Hf3V8In in R3m, no. 160, (10-14) surface / ML-r²SCAN / γ_surf 2.16 J m⁻²
Cs2LiCl7 in I4/mmm, no. 139 / ML-r²SCAN+rVV10 / conduction-band effective mass 1.04 m_0
Zn(PO2)F3 in P6_3/m, no. 176, (10-10) surface / ML-r²SCAN+rVV10 / γ_surf 0.33 J m⁻²
Ca3Ti2O7 in I4/mmm / ML-r²SCAN / hole eff. mass 2.04 m_0
Y6SiNi8P22 in Pnma, no. 62 / ML-r²SCAN / bulk resistivity at room temperature 61 uOhm cm
Hf solute in Ni at 650 K / ML-r²SCAN / grain boundary segregation free energy -0.89 eV
Be7ZnSn8As16 in I-4, temperature: 300 / ML-r²SCAN+rVV10 / average LTC at room temperature excluding isotope scattering, from r2SCAN Boltzmann transport calculations 20.2 W/(m K)
Cs3Ba2PaS6 in P-3m1, no. 164 / ML-r²SCAN+rVV10 / estimated bandgap 2.26 eV
TeSi2Ga4 in P3, no. 143, (10-11) surface / ML-r²SCAN / vacuum work function 4.45 eV
Li3CeSb2 in P-3m1, no. 164, (10-11) surface, from the bulk band edges / ML-HSE06 / VBM depth below vacuum 3.35 eV
crystalline Nb3WC4 on amorphous HfO2 with 7 O/nm² between them / ML-r²SCAN (remark: a learned potential made the glass; this method failed a lab check) / Φm,eff 4.38 eV
a-P2O5-SnO2-GeO2-Al2O3 (molar ratio 24.4:41:30.8:3.8) / ML-r²SCAN+rVV10 (remark: a learned potential made the glass) / ΔEf -2.04 eV per atom